Within ML-r2SCAN meta-GGA, La₃TeO₆Cl₃ (P6₃/m, hexagonal) is found to have a direction-averaged phonon thermal conductivity of the isotopically pure crystal at room temperature from the Boltzmann transport equation with r2SCAN of 2.52 W/m·K. Within ML-r2SCAN meta-GGA, La5AlZnWO13 (P63) (at 300 K) is found to have a k_L (no isotope scattering) of 1.80 W/m·K. VO(SO4) (P21/c) (at 300 K) was studied in ML-r2SCAN meta-GGA, where its k_L (no isotope scattering) equals 4.7 W/m·K. Within ML-r2SCAN meta-GGA, Ca₄SH₆ (P4₂/nmc, tetragonal) (at 300 K) is found to have a k_L (no isotope scattering) of 8.6 W/m·K. Within ML-r2SCAN meta-GGA, Ca₃SbP (Pm-3m, cubic) (at 300 K) is found to have a k_L (no isotope scattering) of 2.08 W/m·K. Within ML-r2SCAN meta-GGA, PbIn₅NaCs₆S₁₂ (P4/mmm, tetragonal) (at 300 K) is found to have a k_L (no isotope scattering) of 0.48 W/m·K. Within ML-r2SCAN+U, MgZnRaF6 (P-31c) (at 300 K) is found to have a k_L (no isotope scattering) of 1.97 W/m·K. KFeO2 (Cc) was studied in ML-r2SCAN meta-GGA, where its direction-averaged phonon thermal conductivity of the isotopically pure crystal at room temperature from the Boltzmann transport equation with r2SCAN equals 1.58 W/m·K. Within ML-r2SCAN+rVV10, PGaAs (Pmn2₁, orthorhombic) (temperature: 300) is found to have a direction-averaged phonon thermal conductivity of the isotopically pure crystal at room temperature from the Boltzmann transport equation with r2SCAN of 35 W/m·K. PbP₂N₄ (Ama2, orthorhombic) (at 300 K) was studied in ML-r2SCAN meta-GGA, where its k_L (no isotope scattering) equals 10.4 W/m·K. CsLi₂Be₆B₅O₁₅ (C2, monoclinic) (at 300 K) was studied in ML-r2SCAN meta-GGA, where its k_L (no isotope scattering) equals 3.14 W/m·K. Within ML-r2SCAN+rVV10, C₁₆H₁₃NO₃S₂ (P2₁, monoclinic) (at 300 K) is found to have a k_L (no isotope scattering) of 1.30 W/m·K. Within ML-r2SCAN meta-GGA, SnSr₄OF₉ (P4₂/nmc, tetragonal) is found to have a direction-averaged phonon thermal conductivity of the isotopically pure crystal at room temperature from the Boltzmann transport equation with r2SCAN of 1.86 W/m·K. Within ML-r2SCAN meta-GGA, HgZn₂Ba₂As₆ (P321, trigonal) (temperature: 300) is found to have a direction-averaged phonon thermal conductivity of the isotopically pure crystal at room temperature from the Boltzmann transport equation with r2SCAN of 1.05 W/m·K. ZnAgAsO₄ (I-4, tetragonal) was studied in ML-r2SCAN meta-GGA, where its direction-averaged phonon thermal conductivity of the isotopically pure crystal at room temperature from the Boltzmann transport equation with r2SCAN equals 1.36 W/m·K. Within ML-r2SCAN+rVV10, TiMn₁₅O₁₇ (Pmm2, orthorhombic) (at 300 K) is found to have a k_L (no isotope scattering) of 6.4 W/m·K. GeSiAs (R-3m, rhombohedral) was studied in ML-r2SCAN meta-GGA, where its direction-averaged phonon thermal conductivity of the isotopically pure crystal at room temperature from the Boltzmann transport equation with r2SCAN equals 42 W/m·K. HfGa₂CaO₆ (R3, rhombohedral) (at 300 K) was studied in ML-r2SCAN meta-GGA, where its k_L (no isotope scattering) equals 4.4 W/m·K. Within ML-r2SCAN meta-GGA, CsCa(GeO3)F (P-62m) is found to have a direction-averaged phonon thermal conductivity of the isotopically pure crystal at room temperature from the Boltzmann transport equation with r2SCAN of 2.08 W/m·K. Within ML-r2SCAN meta-GGA, gallium antimonate (P2/c, monoclinic) (at 300 K) is found to have a k_L (no isotope scattering) of 17.3 W/m·K. LiGeAsS (Pca2₁, orthorhombic) (temperature: 300) was studied in ML-r2SCAN meta-GGA, where its direction-averaged phonon thermal conductivity of the isotopically pure crystal at room temperature from the Boltzmann transport equation with r2SCAN equals 8.6 W/m·K. C₁₃H₂₂O₂ (Cc, monoclinic) (temperature: 300) was studied in ML-r2SCAN+rVV10, where its direction-averaged phonon thermal conductivity of the isotopically pure crystal at room temperature from the Boltzmann transport equation with r2SCAN equals 1.29 W/m·K. Within ML-r2SCAN+rVV10, zinc indium telluride (I-4, tetragonal) (at 300 K) is found to have a k_L (no isotope scattering) of 3.8 W/m·K. Li₃Fr₃As₂ (Cmce, orthorhombic) (temperature: 300) was studied in ML-r2SCAN meta-GGA, where its direction-averaged phonon thermal conductivity of the isotopically pure crystal at room temperature from the Boltzmann transport equation with r2SCAN equals 0.54 W/m·K. AlCsSi₂As₄ (P2, monoclinic) (at 300 K) was studied in ML-r2SCAN meta-GGA, where its k_L (no isotope scattering) equals 3.4 W/m·K. Within ML-r2SCAN meta-GGA, Ni₅MgS₆ (C2/m, monoclinic) (at 300 K) is found to have a k_L (no isotope scattering) of 7.0 W/m·K. Within ML-r2SCAN+rVV10, AgMn₄K₃Sb₄ (P4/nmm, tetragonal) (at 300 K) is found to have a k_L (no isotope scattering) of 2.36 W/m·K. MoBaN₃ (C2/m, monoclinic) (at 300 K) was studied in ML-r2SCAN meta-GGA, where its k_L (no isotope scattering) equals 4.2 W/m·K. Within ML-r2SCAN+rVV10, AgTaK₂As₆Se₁₉ (Fddd, orthorhombic) (at 300 K) is found to have a k_L (no isotope scattering) of 0.302 W/m·K. bismuth bromide (P2₁/c, monoclinic) (at 300 K) was studied in ML-r2SCAN+U+rVV10, where its k_L (no isotope scattering) equals 0.47 W/m·K. Within ML-r2SCAN+U, ScCsO₂ (R-3m, rhombohedral) (at 300 K) is found to have a k_L (no isotope scattering) of 6.3 W/m·K. Al₄InAs₅ (Cmc2₁, orthorhombic) (temperature: 300) was studied in ML-r2SCAN+rVV10, where its direction-averaged phonon thermal conductivity of the isotopically pure crystal at room temperature from the Boltzmann transport equation with r2SCAN equals 23.7 W/m·K.